According to ML-r2SCAN, Sr2Ru2O7 (space group Fd-3m) has an energy of the lowest non-ferromagnetic order relative to the ferromagnetic state of -104 meV per magnetic atom. According to ML-r2SCAN, Cd3 Co1 Hg4 Pd2 (space group P1̄) has an energy of the lowest non-ferromagnetic order relative to the ferromagnetic state of -10 meV per magnetic atom. At the ML-r2SCAN level, Cr3 Fe13 (space group Amm2) shows an energy of the lowest non-ferromagnetic order relative to the ferromagnetic state of -11 meV per magnetic atom. At the ML-r2SCAN+rVV10 level, Cu1 Ge3 O8 (space group C2/m) shows an energy of the lowest non-ferromagnetic order relative to the ferromagnetic state of -6 meV per magnetic atom.